ML-r²SCAN+rVV10 with HSE06 band edges predicts that ML BiOCl in contact with TaC(100) (remark: this method failed a lab check) has an n-type Schottky barrier of -0.49 eV.
ML-r²SCAN+rVV10 with HSE06 band edges gives ML TiS₃ in contact with TaC(100) (remark: this method failed a lab check) an n-type Schottky barrier of 0.10 eV.